# Output of a DFT surrogate for real and hypothetical materials (not first-principles results)

non-crystalline Co$_{72}$Fe$_{8}$Hf$_{5}$B$_{15}$ | ML-DFT (r2SCAN) (remark: a learned potential made the glass) | density 9.01 g/cc
glassy Nb$_{0.94}$Al$_{0.06}$O$_{1.195}$N$_{0.83}$ | ML-r2SCAN+rVV10 (remark: a learned potential made the glass) | formation energy per atom -2.14 eV per atom
Pm-3n W(110) on F-43m ZnS(110) | ML-r2SCAN+rVV10 (remark: this method failed a lab check) | interface separation energy 2.51 J m⁻²
Mo$_{3}$Ca electrode on amorphous SiO$_{2}$ | ML-DFT (r2SCAN) (remark: a learned potential made the glass; this method failed a lab check) | Φ$_{m}$,eff 3.08 eV
PbHf3O4F6 (Fm-3m) | ML-DFT (r2SCAN) | ε$_{∞}$ 3.79
glassy (SiO$_{2}$)$_{0.694}$(Al$_{2}$O$_{3}$)$_{0.176}$(SrO)$_{0.129}$ | an ML model of a learned potential | density 2.61 g/cc
CsScO2 (C2/c) | ML-DFT (r2SCAN) | modulus of rigidity (G) 13.8 GPa
Be$_{2}$Ge$_{2}$AsP$_{3}$ (C2) | ML-DFT (r2SCAN) | isotope-pure κ$_{ph}$ at room temperature, averaged over directions (BTE, r2SCAN) 57 W m-1 K-1